# Surrogate-model predictions for real and hypothetical materials (not first-principles results)

## CuAu(101)/Y2O3(110) (bixbyite type)
ML-r²SCAN+rVV10 results
remark: this method failed a lab check
work of separation: 1.11 J/m²

## TiAl(101)/BeO(11−20) (wurtzite type)
ML-r²SCAN+rVV10 results
remark: this method failed a lab check
work of separation: 0.82 J/m²

## Ga(010)/Li2SiO3(100) (lithium metasilicate type)
ML-r²SCAN+rVV10 results
remark: this method failed a lab check
work of separation: 0.29 J/m²

## Zn(0001)/Pb-terminated PbTiO3(100) (tetragonal perovskite type)
ML-r²SCAN+rVV10 results
remark: this method failed a lab check
work of separation: 0.58 J/m²

## CuZn(110) on KCl(110) (rock salt structure)
ML-r²SCAN+rVV10 results
remark: this method failed a lab check
work of separation: 0.35 J/m²

## Re(0001) on YAlO3(001) (orthorhombic perovskite structure)
ML-r²SCAN+rVV10 results
remark: this method failed a lab check
work of separation: 1.70 J/m²

## Pt(111)/BaO-terminated BaZrO3(001) (cubic perovskite type)
ML-r²SCAN+rVV10 results
remark: this method failed a lab check
work of separation: 1.01 J/m²

## Cr(110)/TeO2(100) (paratellurite type)
ML-r²SCAN+rVV10 results
remark: this method failed a lab check
work of separation: 3.42 J/m²

## Ni(111)/TiO2-terminated BaTiO3(001) (cubic perovskite type)
ML-r²SCAN+rVV10 results
remark: this method failed a lab check
work of separation: 1.78 J/m²

## Mg(0001)/Al2O3(01−12) (corundum structure)
ML-r²SCAN+rVV10 results
remark: this method failed a lab check
work of separation: 0.94 J/m²

## Zr(0001)/YAlO3(100) (orthorhombic perovskite type)
ML-r²SCAN+rVV10 results
remark: this method failed a lab check
work of separation: 2.12 J/m²

## Ni(111)/Ti-terminated TiB2(0001) (aluminium diboride type)
ML-r²SCAN+rVV10 results
remark: this method failed a lab check
work of separation: 5.57 J/m²

## CuAu(101)/ThO2(111) (fluorite type)
ML-r²SCAN+rVV10 results
remark: this method failed a lab check
work of separation: 0.89 J/m²

## Ta(110)/B-terminated Mo2B(001) (CuAl2 type)
ML-r²SCAN+rVV10 results
remark: this method failed a lab check
work of separation: 5.50 J/m²

## Co(0001)/Co-terminated CoSi(111) (FeSi type)
ML-r²SCAN+rVV10 results
remark: this method failed a lab check
work of separation: 3.78 J/m²

## CoAl(110) on O-ended PtCoO2(0001) (delafossite structure)
ML-r²SCAN+rVV10 results
remark: this method failed a lab check
work of separation: 3.52 J/m²